Properties predicted by machine learning for real and hypothetical materials

Formula	Symmetry	Functional	Pugh's ratio B/G
ZrTi2C	P3m1	ML-DFT (r2SCAN)	2.40